tau-Ti3Co20B6 was studied in ML-r2SCAN, where its Debye temperature of the mean phonon frequency equals 552 K.